compound  space group  theory  shear modulus [GPa]
hexagonal HfTaCu6  P6_3/mmc  ML-r2SCAN meta-GGA  61
orthorhombic HfZrSc10N12  Pmmn  ML-r2SCAN meta-GGA  174
orthorhombic MoAlMg  Fdd2  ML-r2SCAN meta-GGA  67
tetragonal Mn4ZnAl2Ge  P4/mmm  ML-r2SCAN meta-GGA  65